The numbers that follow are not calculations or measurements: all are machine-learned estimates of what the specified method would give. Some random noise has been added.

If surrogate r2SCAN meta-GGA is used for Zr at an interstitial site where Fe<sub>3</sub>Si meets SiGe(110) (remark: an idealized interface), the resulting segregation energy (negative when the best interface site is more stable than a site inside the semiconductor) is -2.5 eV.
The minimum segregation energy (interface minus semiconductor interior, at the most favourable site) obtained with surrogate r2SCAN meta-GGA for Mg on a host lattice site located at the SiGe(110)/HfSn (relaxed from COD 2310242) boundary (remark: an idealized interface) is -2.6 eV.
Surrogate r2SCAN meta-GGA puts the dopant segregation energy (best interface site relative to the semiconductor interior, negative if the interface is preferred) for a single Al interstitial placed at the Al (fcc)-on-Si(111) interface (remark: an idealized interface) at -2.3 eV.
This section concerns an extra Pd atom between lattice sites at the Ge(111) face beneath a layer of Pt (fcc) (remark: an idealized interface), whose dopant segregation energy in surrogate r2SCAN meta-GGA is -1.57 eV.
The table lists the surrogate r2SCAN meta-GGA interface segregation energy for a single Fe interstitial at the interface between HfGe and Si(110) (remark: an idealized interface) as -2.9 eV.
If you need the segregation energy (negative when the best interface site is more stable than a site inside the semiconductor) for C on a host lattice site at the interface of PtAl<sub>2</sub> on Ge(100) (remark: an idealized interface), surrogate r2SCAN meta-GGA gives 0.1 eV.
The surrogate r2SCAN meta-GGA segregation energy per atom (most stable interface position minus a position inside the semiconductor) for Sn occupying one Si site placed at the amorphous Sc<sub>0.9</sub>Hf<sub>0.1</sub>O<sub>1.55</sub>-on-Si(100) interface (remark: an idealized interface; a learned potential made the glass) is -0.13 eV.
The segregation energy (final minus initial energy as the dopant leaves the semiconductor interior for the best interface site) obtained with surrogate r2SCAN meta-GGA for an interstitial Cl atom at the boundary between Ge(100) and a film of Pb (fcc) (remark: an idealized interface) is -4.3 eV.
The surrogate r2SCAN meta-GGA data give the segregation energy (best interface site versus semiconductor bulk, negative values favour pile-up) for Ti at an interstitial site at the junction of PdAs<sub>2</sub> and Si(100) (remark: an idealized interface) as -2.1 eV.
